Estimates, from a fitted model

For each compound: ML-estimated enthalpy of formation [eV/atom]; ML-estimated volume per atom [Å³]; ML-estimated thermal conductivity [W/mK]; ML-estimated melting point T_m [K]; ML-estimated Debye θ [K]
ErIO -2.99 23.4 3.1 1700 201
Mn3O0.1S1.85 -0.68 15.74 3.7 1400 352
InPd3 -0.48 15.71 56 1600 270
CdHgPdF8 -1.70 14.17 1.1 760 224
La3AuO6 -2.94 15.54 2.6 2000 335
CsTaF6 -3.43 18.03 1.1 590 146
V3Cd 0.07 15.35 10 1500 319
Sc4Si3 -0.89 19.06 3.6 1900 503